1. monolayer MoSi2N4 on PtTe: ML-r2SCAN+rVV10 with HSE06 band edges (remark: this method failed a lab check) electron barrier 1.08 eV
2. Ru (10-10)/1L Bi2Se3 junction: ML-r2SCAN+rVV10 with HSE06 band edges (remark: this method failed a lab check) electron barrier -0.45 eV
3. Co (10-10)/1L WSSe (S side down) junction: ML-r2SCAN+rVV10 with HSE06 band edges (remark: this method failed a lab check) electron barrier 0.56 eV
4. TiSe2/1L ZrSe3 junction: ML-r2SCAN+rVV10 with HSE06 band edges (remark: this method failed a lab check) electron barrier 0.81 eV
5. monolayer SnO on TaN(100): ML-r2SCAN+rVV10 with HSE06 band edges (remark: this method failed a lab check) electron barrier 1.52 eV
6. Ni (111)/1L MoS2 junction: ML-r2SCAN+rVV10 with HSE06 band edges (remark: this method failed a lab check) electron barrier 0.77 eV
7. Ca2N/1L SnS2 junction: ML-r2SCAN+rVV10 with HSE06 band edges (remark: this method failed a lab check) electron barrier 0.14 eV
8. Ta2Se/1L MoSSe (Se side down) junction: ML-r2SCAN+rVV10 with HSE06 band edges (remark: this method failed a lab check) electron barrier 0.41 eV